Compound & Method & Remark & ε(0) \\
\hline
amorphous P38Zr36Y26 oxynitride with 33% N & ML-r²SCAN & a learned potential made the glass & 16.4 \\
amorphous La65Sr18Al17 oxide & ML-r²SCAN & a learned potential made the glass & 21.4 \\
amorphous Ge42As17S7Te34 & ML-r²SCAN & a learned potential made the glass & 24.6 \\
amorphous Ge43Ga30C20Nb7 oxide & ML-r²SCAN & a learned potential made the glass & 7.27 \\
amorphous Sn60In33Ge7 oxide & ML-r²SCAN & a learned potential made the glass & 14.8 \\
a-HZO (Hf:Zr = 96:4) & ML-r²SCAN & a learned potential made the glass & 19.5 \\
amorphous Sb26As31Se25S18 & ML-r²SCAN & a learned potential made the glass & 19.6 \\
amorphous Zr50Hf35Al15 oxynitride with 50% N & ML-r²SCAN & a learned potential made the glass & 25.2 \\
a-SiC$_{0.333}$ (mass density 2.671 g cm⁻³) & ML-r²SCAN & a learned potential made the glass & 18.3 \\
a-In-Al-Zn-O (cation ratio In:Al:Zn = 71:18:11) & ML-r²SCAN & a learned potential made the glass & 14.6 \\
a-Hf-Al-Ti-O (cation ratio Hf:Al:Ti = 53:30:17) & ML-r²SCAN & a learned potential made the glass & 17.3 \\
amorphous Si96Zr4 oxynitride with 23% N & ML-r²SCAN & a learned potential made the glass & 5.13 \\
a-Se-Ti (5 at.% Ti, balance Se, mass density 2.503 g cm⁻³) & ML-r²SCAN & a learned potential made the glass & 11.1 \\
a-Zn-Ga-In-Zr-O (cation ratio Zn:Ga:In:Zr = 48:23:16:13) & ML-r²SCAN & a learned potential made the glass & 14.8 \\
a-Ge-Sr-O (cation ratio Ge:Sr = 64:36) & ML-r²SCAN & a learned potential made the glass & 9.8 \\
a-La-Zr-O (cation ratio La:Zr = 81:19) & ML-r²SCAN & a learned potential made the glass & 26.4 \\
a-Sn-Zn-Ga-Ge-O (cation ratio Sn:Zn:Ga:Ge = 40:31:18:11) & ML-r²SCAN & a learned potential made the glass & 13.4 \\
a-Hf-Al-Si-O (cation ratio Hf:Al:Si = 44:29:27) & ML-r²SCAN & a learned potential made the glass & 10.9 \\
a-Al-C-H (31 at.% C and 5 at.% H, balance Al, mass density 2.376 g cm⁻³) & ML-r²SCAN & a learned potential made the glass & 14.4 \\
a-La-Al-Ti-Nb-O (cation ratio La:Al:Ti:Nb = 71:15:8:6) & ML-r²SCAN & a learned potential made the glass & 23.4 \\
a-La-Al-Hf-O (cation ratio La:Al:Hf = 91:5:4) & ML-r²SCAN & a learned potential made the glass & 26.1 \\
a-Se-Si (7 at.% Si, balance Se) & ML-r²SCAN & a learned potential made the glass & 7.6 \\
amorphous Ge85Ti15 oxide & ML-r²SCAN & a learned potential made the glass & 6.55 \\
amorphous Hf81Sr19 oxide & ML-r²SCAN & a learned potential made the glass & 17.4 \\
a-Ta-B-H (36 at.% B and 24 at.% H, balance Ta, mass density 1.436 g cm⁻³) & ML-r²SCAN & a learned potential made the glass & 14.0 \\
a-Bi-Si-O (cation ratio Bi:Si = 59:41) & ML-r²SCAN & a learned potential made the glass & 16.4 \\
a-Hf$_{28.1}$Al$_{10.4}$O$_{41.2}$N$_{20.3}$ & ML-r²SCAN & a learned potential made the glass & 19.7 \\
a-Si-B-O (cation ratio Si:B = 96:4) & ML-r²SCAN & a learned potential made the glass & 3.73 \\
amorphous Ta43Ti36Nb21 oxide & ML-r²SCAN & a learned potential made the glass & 23.3 \\
amorphous Zr94Si4Nb2 oxide & ML-r²SCAN & a learned potential made the glass & 23.3 \\
a-Ta-Si-Zr-O (cation ratio Ta:Si:Zr = 60:35:5) & ML-r²SCAN & a learned potential made the glass & 11.4 \\
a-Si-La-Ge-O (cation ratio Si:La:Ge = 77:18:5) & ML-r²SCAN & a learned potential made the glass & 6.80 \\